# A fitted model's guesses for real and hypothetical materials (not simulated directly)

[ML-r²SCAN+rVV10] Ta0.62Zr0.13Hf0.14Ge0.11O2.31 glass (remark: a learned potential made the glass): density = 7.22 g/cm³
[ML-r²SCAN+rVV10] silicon aluminum boron oxynitride glass (Si0.6Al0.31B0.09O0.619N0.788) (remark: a learned potential made the glass): density = 2.85 g/cm³
[ML-r²SCAN+rVV10] Ge0.52Te0.2Ga0.14Sb0.14 glass (remark: a learned potential made the glass): density = 5.50 g/cm³
[ML-r²SCAN+rVV10] Zr0.4Pb0.34Al0.26O1.53 glass (remark: a learned potential made the glass): density = 6.04 g/cm³
[ML-r²SCAN+rVV10] Hf0.77Lu0.23Ox glass (remark: a learned potential made the glass): density = 9.45 g/cm³
[ML-r²SCAN+rVV10] Te0.44Ge0.33Sb0.23 glass (remark: a learned potential made the glass): density = 5.68 g/cm³
[ML-r²SCAN+rVV10] Ti0.82Al0.18Ox glass (remark: a learned potential made the glass): density = 3.81 g/cm³
[ML-r²SCAN+rVV10] Ta0.6Hf0.23Zr0.17O2.3 glass (remark: a learned potential made the glass): density = 7.74 g/cm³
[ML-r²SCAN+rVV10] Te0.43Ge0.32Sb0.25 glass (remark: a learned potential made the glass): density = 5.70 g/cm³
[ML-r²SCAN+rVV10] Ge0.44In0.37Se0.19 glass (remark: a learned potential made the glass): density = 5.86 g/cm³
[ML-DFT (r2SCAN)] amorphous Ni61Pt23Ta16 (remark: a learned potential made the glass): density = 14.12 g/cm³
[ML-r²SCAN+rVV10] amorphous Y55Pb45 oxide (remark: a learned potential made the glass): density = 6.69 g/cm³
[ML-r²SCAN+rVV10] amorphous Al92Zr8 oxide (remark: a learned potential made the glass): density = 3.41 g/cm³
[ML-r²SCAN+rVV10] amorphous Si82N18 oxynitride with 36% N (remark: a learned potential made the glass): density = 2.85 g/cm³
[ML-r²SCAN+rVV10] Ge0.34S0.25As0.21Te0.2 glass (remark: a learned potential made the glass): density = 4.45 g/cm³
[ML-r²SCAN+rVV10] Al0.68Ge0.32O1.66 glass (remark: a learned potential made the glass): density = 3.73 g/cm³
[ML-DFT (r2SCAN)] Fe0.49B0.27Si0.24 glass (remark: a learned potential made the glass): density = 6.19 g/cm³
[ML-r²SCAN+rVV10] Te0.41Se0.38Ti0.21 glass (remark: a learned potential made the glass): density = 4.97 g/cm³
[ML-r²SCAN+rVV10] non-crystalline tungsten silicon niobium oxide (Si/(W+Si+Nb) = 0.18, Nb/(W+Si+Nb) = 0.13) (remark: a learned potential made the glass): density = 4.67 g/cm³
[ML-DFT (r2SCAN)] glassy Co0.44Fe0.33B0.23 (remark: a learned potential made the glass): density = 7.84 g/cm³
[ML-r²SCAN+rVV10] Ge0.79Te0.16La0.05Ox glass (remark: a learned potential made the glass): density = 4.31 g/cm³
[ML-r²SCAN+rVV10] amorphous B59Si30P11 oxide (remark: a learned potential made the glass): density = 2.07 g/cm³
[ML-r²SCAN+rVV10] amorphous Ti78Te22 oxide (remark: a learned potential made the glass): density = 4.32 g/cm³
[ML-r²SCAN+rVV10] Te0.46As0.37Ge0.17 glass (remark: a learned potential made the glass): density = 5.22 g/cm³
[ML-r²SCAN+rVV10] amorphous Sr76Si18C6 oxynitride with 25% N (remark: a learned potential made the glass): density = 4.26 g/cm³
[ML-DFT (r2SCAN)] glassy Fe0.76P0.15B0.05Ta0.04 (remark: a learned potential made the glass): density = 7.74 g/cm³
[ML-r²SCAN+rVV10] Al0.79Ge0.08W0.07Si0.06Ox glass (remark: a learned potential made the glass): density = 3.70 g/cm³
[ML-DFT (r2SCAN)] glassy Co0.55Si0.2Hf0.16Ta0.09 (remark: a learned potential made the glass): density = 10.56 g/cm³
[ML-r²SCAN+rVV10] Zr0.53Ba0.47O1.53 glass (remark: a learned potential made the glass): density = 5.29 g/cm³
[ML-r²SCAN+rVV10] Al0.36K0.26Si0.23Ca0.15O1.28 glass (remark: a learned potential made the glass): density = 2.54 g/cm³
[ML-r²SCAN+rVV10] Al0.62Ca0.23B0.09Si0.06O1.42 glass (remark: a learned potential made the glass): density = 2.86 g/cm³
[ML-r²SCAN+rVV10] silicon yttrium calcium oxynitride glass (Si0.78Y0.16Ca0.06O0.639N0.814) (remark: a learned potential made the glass): density = 3.28 g/cm³